Estimates for ideal, clean interfaces

Within ML-r2SCAN+rVV10, Pm-3n V3Si(100) on Pa-3 MgSe2(100) (remark: this method failed a lab check: work of separation) is found to have an ideal work of separation (W_sep) of 3.3 J/m2.

Within ML-r2SCAN+rVV10, a film of cubic LaPt2(111) on cubic Nb(110) is found to have an ideal work of separation (W_sep) of 3.2 J/m2.

Within ML-r2SCAN+rVV10, a film of cubic CuCl(111)A on cubic CaF2(111) is found to have an ideal work of separation (W_sep) of 0.3 J/m2.

a film of hexagonal Dy(0001) on orthorhombic V3B4(112) was studied in ML-r2SCAN+rVV10, where its ideal work of separation (W_sep) equals 3.7 J/m2.

Within ML-r2SCAN+rVV10, Pm-3m NiAl(110) on F-43m BAs(100) (remark: this method failed a lab check: work of separation) is found to have an ideal work of separation (W_sep) of 2.2 J/m2.

Within ML-r2SCAN+rVV10, Fm-3m Pt(110) on Fm-3m CaSe(100) (remark: this method failed a lab check: work of separation) is found to have an ideal work of separation (W_sep) of 1.6 J/m2.

R-3m Ti5Al2C3(0001) on P3121 BeF2(10-10) was studied in ML-r2SCAN+rVV10 (remark: this method failed a lab check: work of separation), where its ideal work of separation (W_sep) equals 1.7 J/m2.

Within ML-r2SCAN+rVV10, a film of trigonal Ta2N(11-2-1) on tetragonal TaRu(110) is found to have an ideal work of separation (W_sep) of 4.6 J/m2.

I4/mmm TiAl3(101) on R-3c Zr3O(0001) was studied in ML-r2SCAN+rVV10, where its ideal work of separation (W_sep) equals 3.4 J/m2.

Pmmn Cu3Sn(001) on I4/mmm In(110) was studied in ML-r2SCAN+rVV10, where its ideal work of separation (W_sep) equals 1.3 J/m2.

Rh(111) on GaN(11−20) (wurtzite structure) was studied in ML-r2SCAN+rVV10 (remark: this method failed its lab check), where its separation work equals 2.4 J/m2.

Within ML-r2SCAN+rVV10, Pt3Sn(111) on HfO2(101) (tetragonal zirconia structure) (remark: this method failed a lab check: a work of adhesion's change between two substrates) is found to have a separation work of 0.9 J/m2.